1. CsPuHBr6 (space group P1): ML-r2SCAN+rVV10 hole mass 6.4 m_e
2. PaCuRbS3 (space group Cmcm, orthorhombic): ML-r²SCAN hole mass 37 m_e